Estimates for ideal, clean interfaces

1. Ti₃InN(111)/Zn(0001) junction: surrogate r²SCAN+rVV10 work of separation 2.41 J/m²
2. MgAu(100)/Nb₃Se₄(10-10) junction: surrogate r²SCAN+rVV10 work of separation 1.36 J/m²
3. RhTe(10-10)/GaP(100) junction: surrogate r²SCAN+rVV10 (remark: this method failed a lab check: work of separation) work of separation 1.72 J/m²
4. Cr(110) on Pt-ended PtCoO2(0001) (delafossite structure): surrogate r²SCAN+rVV10 (remark: this method has passed no lab check, and failed one on pairs that react) work of separation 6.51 J/m²
5. hexagonal NbN(10-11)/AlTi₄N₃(0001) junction: surrogate r²SCAN+rVV10 work of separation 4.02 J/m²
6. NiGe(011)/BiOCl(001) junction: surrogate r²SCAN+rVV10 (remark: this method failed a lab check: work of separation) work of separation 0.3 J/m²
7. TaGe₂(10-11)/Ru₂Si(100) junction: surrogate r²SCAN+rVV10 work of separation 4.55 J/m²
8. NdB₃O₆(10-1)/KNbO₃(100) junction: surrogate r²SCAN+rVV10 work of separation 0.62 J/m²
9. P42/mnm CoGa3(100) on Imm2 Cu2SnTe3(010): surrogate r²SCAN+rVV10 work of separation 1.27 J/m²
10. HfB₁₂(111)/RuAl(100) junction: surrogate r²SCAN+rVV10 work of separation 6.68 J/m²
11. LuPd(100)/NbTe₂(10-1) junction: surrogate r²SCAN+rVV10 work of separation 1.9 J/m²
12. CdP₂(110)/CuGaS₂(110) junction: surrogate r²SCAN+rVV10 work of separation 0.69 J/m²
13. CaNb₂O₄(100)/InGaO₃(11-20) junction: surrogate r²SCAN+rVV10 work of separation 1.73 J/m²
14. RuAl(100)/Tc(10-10) junction: surrogate r²SCAN+rVV10 work of separation 5.29 J/m²
15. NbSe₂(0001)/PtSn₂(110) junction: surrogate r²SCAN+rVV10 work of separation 0.67 J/m²
16. P-421c Pd4Se(001) on Fm-3m LuS(100): surrogate r²SCAN+rVV10 work of separation 3.3 J/m²
17. Th(100)/LaNbO₄(010) junction: surrogate r²SCAN+rVV10 (remark: this method failed a lab check: work of separation) work of separation 1.28 J/m²
18. RhTe(10-10)/CaIn₂P₂(10-10) junction: surrogate r²SCAN+rVV10 (remark: this method failed a lab check: work of separation) work of separation 0.97 J/m²
19. ThTe(110)/PdSb₂(100) junction: surrogate r²SCAN+rVV10 work of separation 1.67 J/m²
20. Nb₂₁S₈(110)/body-centered cubic W(100) junction: surrogate r²SCAN+rVV10 work of separation 5.76 J/m²
21. Ag₃Sn(001)/MoB(001) junction: surrogate r²SCAN+rVV10 work of separation 2.17 J/m²
22. Pm-3m TbHg(100) on I4/mcm Fe2B(001): surrogate r²SCAN+rVV10 work of separation 4.14 J/m²
23. hexagonal MoTe₂(0001)/SrS(100) junction: surrogate r²SCAN+rVV10 work of separation 0.36 J/m²
24. NaInSe₂(10-11)/trigonal Pr₂O₃(01-11) junction: surrogate r²SCAN+rVV10 work of separation 0.9 J/m²